crystal & symmetry & system & theory & remark & result \\
\hline
Co$_{5}$Mn$_{24}$ & I$\bar{4}$3m, No. 217 & - & ML-r2SCAN meta-GGA & - & predicted energy gap 0.0 eV \\
Ga$_{2}$CuSi$_{2}$N$_{5}$ & C2, No. 5 & - & ML-HSE06 hybrid DFT & - & predicted energy gap 2.7 eV \\
Be$_{2}$CsCl$_{5}$ & C2, No. 5 & - & ML-r²SCAN+rVV10 & - & predicted energy gap 6.6 eV \\
RhSr$_{3}$O$_{6}$ & R$\bar{3}$, No. 148 & - & ML-r2SCAN meta-GGA & - & shear modulus G 34 GPa \\
a-Ta$_{18.7}$Te$_{9.4}$Si$_{2.1}$O$_{69.8}$ & - & - & ML-r²SCAN with HSE06's shift & a learned potential made the glass; this method failed a lab check & predicted optical gap E$_{opt}$ from Tauc extrapolation 4.2 eV \\
PbTiO3/BaGeO3 on K0.5Ag0.5TaO3(001) & - & - & an ML model of a dielectric-dependent hybrid + spin-orbit coupling & this method failed a lab check & CBM of the second layer relative to the first layer -1.7 eV \\
TaSrB$_{2}$ (10$\bar{1}$4) & R$\bar{3}$m, No. 166 & - & an ML model of the study of adsorption in HSE06 (starting from r²SCAN's structures) & - & E$_{ads}$(H) from HSE06 -1.0 eV \\
W3Co on amorphous HfSiO4 & - & - & ML-r2SCAN meta-GGA & a learned potential made the glass; this method failed a lab check & effective work function of the metal on the dielectric 4.3 eV \\
In$_{6}$Zn$_{2}$Cs$_{6}$Se$_{17}$ & C2/m, No. 12 & - & ML-DFT (PBEsol) & - & shear modulus G 8 GPa \\
GaN(10$\bar{1}$0) with an AuGa$_{2}$ overlayer & - & - & ML-r2SCAN meta-GGA & - & interfacial energy γ 1.2 J/m2 \\
MgGa2SnAs4 & I-42m & Mg migration by the vacancy mechanism, charge: 2, path: the easiest & ML-HSE06 on a learned potential's paths & - & migration barrier 1.8 eV \\
PtV$_{4}$Ba$_{2}$O$_{13}$ & P3$_{1}$, No. 144 & - & ML-r²SCAN+U and HSE06 & - & high-frequency relative permittivity 4.0 \\